Neural-network predictions for real and hypothetical materials (not simulated directly)

Calculations on an iron dopant on a lutetium site in orthorhombic Lu2SeS2 (space group Immm) (under the most favorable growth conditions for the defect) with ML-r2SCAN with HSE06 band edges (remark: further charges may be stable) yield an energy of defect formation with the Fermi level at the gap centre of 1.22 eV. Calculations on a film of Cu(111) on Hf-terminated HfB2(0001) (aluminium diboride type) with ML-r2SCAN+rVV10 (remark: this method failed a lab check) yield a work of interfacial separation per unit area of 4.29 J/m^2. With ML-r2SCAN meta-GGA, we obtain for orthorhombic Ir2TmP (space group Cmcm) an elastic shear modulus of 89 GPa. Calculations on HfGeH (space group C2/m) with ML-r2SCAN meta-GGA yield an electrical resistivity at 300 K of 20.4 μΩ·cm. With ML-r2SCAN meta-GGA, we obtain for rhombohedral Sn2MgCaCl12 (space group R-3) (remark: without LO-TO splitting) a top zone-centre optical mode of 352 cm-1. With ML-r2SCAN+rVV10, we obtain for F-43m SiGe(110) on P42/mnm GeO2(100), fit 2 (remark: this method failed a lab check) an interface separation energy of 1.50 J/m^2. With ML-r2SCAN+rVV10, we obtain for 1L-GeS/PtTe2 a work per unit area to rigidly separate the interface of 0.33 J/m^2. With ML-r2SCAN meta-GGA, we obtain for monoclinic Ni4TaIr (space group C2/m) an E_f of -0.24 eV atom⁻¹.